Machine-learning estimates, not calculations

Within ML-r2SCAN+rVV10, MoGe<sub>2</sub> (101) [Pnma] on a Mo (110) [Im-3m] substrate is found to have a work of interfacial separation of 3.97 J m⁻². TaTe<sub>4</sub> (110) [P4/mcc] on a CdCl<sub>2</sub> (0001) [R-3m] substrate was studied in ML-r2SCAN+rVV10 (remark: this method failed a lab check: work of separation), where its work of interfacial separation equals 0.18 J m⁻². Within ML-r2SCAN+rVV10, PtIn<sub>2</sub> (110) [Fm-3m] on a Pd<sub>16</sub>S<sub>7</sub> (110) [I-43m] substrate is found to have a work of interfacial separation of 2.53 J m⁻². TiTc (110) [Pm-3m] on a ScB<sub>12</sub> (110) [Fm-3m] substrate was studied in ML-r2SCAN+rVV10, where its work of interfacial separation equals 5.53 J m⁻². Sb (0001) [R-3m] on a CaZn<sub>2</sub>As<sub>2</sub> (0001) [P-3m1] substrate was studied in ML-r2SCAN+rVV10 (remark: this method failed a lab check: work of separation), where its work of interfacial separation equals 0.65 J m⁻². Within ML-r2SCAN+rVV10, K<sub>2</sub>PtS<sub>2</sub> (011) [Immm] on a SrF<sub>2</sub> (111) [Fm-3m] substrate is found to have a work of interfacial separation of 0.37 J m⁻². Fm-3m TiC(100) on Pnma LaAsTe(101) was studied in ML-r2SCAN+rVV10 (remark: this method failed a lab check: work of separation), where its work of interfacial separation equals 0.61 J m⁻². Mo<sub>2</sub>C (010) [Pbcn] on a BaSiO<sub>3</sub> (001) [P2<sub>1</sub>2<sub>1</sub>2<sub>1</sub>] substrate was studied in ML-r2SCAN+rVV10 (remark: this method failed a lab check: work of separation), where its work of interfacial separation equals 1.1 J m⁻². Within ML-r2SCAN+rVV10, Fm-3m Co2MnGa(100) on I-42d AgAlSe2(101) (remark: this method failed a lab check: work of separation) is found to have a work of interfacial separation of 1.94 J m⁻². Within ML-r2SCAN+rVV10, I4/mmm WSi2(001) on Fm-3m ThP(100) is found to have a work of interfacial separation of 1.97 J m⁻². ZrSiSe (001) [P4/nmm] on a Mo<sub>2</sub>B (211) [I4/mcm] substrate was studied in ML-r2SCAN+rVV10, where its work of interfacial separation equals 1.62 J m⁻². Within ML-r2SCAN+rVV10, NbP (101) [I4<sub>1</sub>md] on a PtCoO<sub>2</sub> (0001) [R-3m] substrate is found to have a work of interfacial separation of 5.54 J m⁻². I4/mmm Ba2ZrS4(001) on Pm-3m ScF3(100) was studied in ML-r2SCAN+rVV10, where its work of interfacial separation equals 0.65 J m⁻². Within ML-r2SCAN+rVV10, Fd-3m YIr2(110) on Pmc21 AlGaN2(010) [wurtzite (10-10)] (remark: this method failed a lab check: work of separation) is found to have a work of interfacial separation of 2.43 J m⁻². Within ML-r2SCAN+rVV10, Lu (10-11) [P6<sub>3</sub>/mmc] on a TiSb<sub>2</sub> (101) [I4/mcm] substrate is found to have a work of interfacial separation of 2.65 J m⁻². Cmcm SrSn(010) on I4/mcm Co2B(211) was studied in ML-r2SCAN+rVV10, where its work of interfacial separation equals 1.84 J m⁻². Fm-3m Na2S(111) on P4/nmm LaCuOSe(102) was studied in ML-r2SCAN+rVV10, where its work of interfacial separation equals 0.45 J m⁻². Within ML-r2SCAN+rVV10, K (110) [Im-3m] on a Sn (110) [I4<sub>1</sub>/amd] substrate is found to have a work of interfacial separation of 0.95 J m⁻². Within ML-r2SCAN+rVV10, Pt<sub>3</sub>Si (11-1) [C2/m] on a Pb (111) [Fm-3m] substrate is found to have a work of interfacial separation of 2.17 J m⁻². SrRuO<sub>3</sub> (100) [Pnma] on a LiZnP (110) [F-43m] substrate was studied in ML-r2SCAN+rVV10 (remark: this method failed a lab check: work of separation), where its work of interfacial separation equals 1.69 J m⁻². LaRh<sub>2</sub> (111) [Fd-3m] on a Pt (100) [Fm-3m] substrate was studied in ML-r2SCAN+rVV10, where its work of interfacial separation equals 3.94 J m⁻². Within ML-r2SCAN+rVV10, VIr<sub>3</sub> (110) [Pm-3m] on a CoAl (110) [Pm-3m] substrate is found to have a work of interfacial separation of 5.11 J m⁻². Pd<sub>3</sub>Te<sub>2</sub> (010) [Cmcm] on a LiC (011) [Immm] substrate was studied in ML-r2SCAN+rVV10 (remark: this method failed a lab check: work of separation), where its work of interfacial separation equals 0.94 J m⁻². Within ML-r2SCAN+rVV10, Cu<sub>2</sub>ZnSnS<sub>4</sub> (001) [I-4] on an InF<sub>3</sub> (10-14) [R-3c] substrate is found to have a work of interfacial separation of 1.01 J m⁻². LaRh<sub>2</sub> (100) [Fd-3m] on a Nb<sub>4</sub>AlC<sub>3</sub> (0001) [P6<sub>3</sub>/mmc] substrate was studied in ML-r2SCAN+rVV10, where its work of interfacial separation equals 3.9 J m⁻². Within ML-r2SCAN+rVV10, P3121 BaZnO2(01-12) on I4/mmm Ba2SnO4(001) is found to have a work of interfacial separation of 0.7 J m⁻². Within ML-r2SCAN+rVV10, PrHg (100) [Pm-3m] on a Ba<sub>2</sub>Nb<sub>5</sub>O<sub>9</sub> (001) [P4/mmm] substrate is found to have a work of interfacial separation of 1.94 J m⁻². SnF<sub>3</sub> (100) [Fm-3m] on a CuPN<sub>2</sub> (101) [I-42d] substrate was studied in ML-r2SCAN+rVV10, where its work of interfacial separation equals 0.81 J m⁻². Within ML-r2SCAN+rVV10, NdPt<sub>2</sub> (110) [Fd-3m] on a Nb<sub>4</sub>AlC<sub>3</sub> (0001) [P6<sub>3</sub>/mmc] substrate is found to have a work of interfacial separation of 3.98 J m⁻². Pt (111) bonded to BeAl<sub>2</sub>O<sub>4</sub> (101) (olivine type) was studied in ML-r2SCAN+rVV10 (remark: this method failed a lab check: a work of adhesion's change between two substrates), where its work of separation (WoS) equals 1.43 J m⁻². LaRh<sub>2</sub> (110) [Fd-3m] on a Ti<sub>2</sub>InN (0001) [P6<sub>3</sub>/mmc] substrate was studied in ML-r2SCAN+rVV10, where its work of interfacial separation equals 4.3 J m⁻². Within ML-r2SCAN+rVV10, K<sub>2</sub>MgH<sub>4</sub> (001) [I4/mmm] on a ZnGeAs<sub>2</sub> (100) [I-42d] substrate is found to have a work of interfacial separation of 0.66 J m⁻².